Machine-learning estimates, not calculations

{"compound": "HfO2", "space_group": "P21/c", "system": "Se migration by the interstitial mechanism, monoclinic, charge +6", "method": "surrogate DFT-r2SCAN", "migration barrier [eV]": 2.75}
{"compound": "SiC", "space_group": "P63mc", "system": "As migration by the vacancy mechanism, 4H, on C's site, paired with a vacancy of C, charge -2", "method": "surrogate DFT-r2SCAN", "migration barrier [eV]": 3.51}